ML-r2SCAN+rVV10 with HSE06 band edges predicts that a film of hexagonal Nb<sub>3</sub>Te<sub>4</sub>(10-10) on rhombohedral ZnSnF<sub>6</sub>(01-12) (remark: this method failed a lab check) has a barrier height Φ<sub>Bn</sub> of 0.31 eV.

ML-r2SCAN+rVV10 with HSE06 band edges gives a film of cubic CoSi(111) on cubic CdS(100) (remark: this method failed a lab check) a barrier height Φ<sub>Bn</sub> of 0.49 eV.

ML-r2SCAN+rVV10 with HSE06 band edges predicts that a film of B1 HoAs(100) on orthorhombic GeS(100) (remark: this method failed a lab check; 4f levels left out) has a barrier height Φ<sub>Bn</sub> of 0.85 eV.

ML-r2SCAN+rVV10 with HSE06 band edges predicts that a film of hexagonal Hf(10-11) on tetragonal AlGaAs<sub>2</sub>(100) [zincblende (110)], fit 3 (remark: this method failed a lab check) has a barrier height Φ<sub>Bn</sub> of 0.70 eV.

ML-r2SCAN+rVV10 with HSE06 band edges gives Fm-3m Al(111) on I-42d SiO2(101) (remark: this method failed a lab check) a barrier height Φ<sub>Bn</sub> of 2.83 eV.

ML-r2SCAN+rVV10 with HSE06 band edges predicts that a film of monoclinic ZrTe<sub>3</sub>(10-1) on trigonal HfSe<sub>2</sub>(0001) (remark: this method failed a lab check) has a barrier height Φ<sub>Bn</sub> of 0.24 eV.

ML-r2SCAN+rVV10 with HSE06 band edges predicts that a film of hexagonal Pt<sub>2</sub>Si<sub>3</sub>(0001) on hexagonal AcBr<sub>3</sub>(11-20) (remark: this method failed a lab check) has a barrier height Φ<sub>Bn</sub> of 1.56 eV.

ML-r2SCAN+rVV10 with HSE06 band edges predicts that a film of AlB2-type ThNi<sub>2</sub>(0001) on cubic PbS(100) (remark: this method failed a lab check) has a barrier height Φ<sub>Bn</sub> of 0.09 eV.